{"compound": "(10-11) AsBTeZn surface", "space_group": "R3m", "method": "an ML model of the study of adsorption in HSE06+D4 (starting from r²SCAN+rVV10's structures)", "adsorption energy of S by HSE06+D4 [eV]": -0.6}
{"compound": "amorphous Fe67P22Cr11", "method": "ML-r2SCAN", "remark": "a learned potential made the glass", "density [g/cm³]": 6.9}
{"compound": "a-(MgO)0.907(Al2O3)0.093", "method": "ML-r²SCAN+rVV10", "remark": "a learned potential made the glass", "formation energy [eV/atom]": -2.9}
{"compound": "amorphous Al70Hf25Si5 oxynitride with 34% N", "method": "ML-r²SCAN+rVV10", "remark": "a learned potential made the glass", "Young's modulus [GPa]": 172}